# Values estimated by a neural network for materials that may not exist

With ML-DFT (r2SCAN), we obtain for GaTiOF5 (space group P1) an effective mass (holes) of 8 mₑ.
With ML-HSE06 with spin-orbit coupling where it matters, averaged at 300 K, over all directions, we obtain for ZnInPTe (space group No. 160) a ⟨m_h*⟩ (HSE06) of 0.4 mₑ.
Calculations on CsKAs2S4 (space group No. 5) with ML-r2SCAN+rVV10 yield an effective mass (holes) of 2.7 mₑ.
Calculations on BaGa4SeS9 (space group No. 66) with ML-r2SCAN+rVV10 yield an effective mass (holes) of 1.7 mₑ.